Crystal  Space group  Functional  Δn
CsO6RuSr3  R-3c  ML-DFT-HSE06  0.052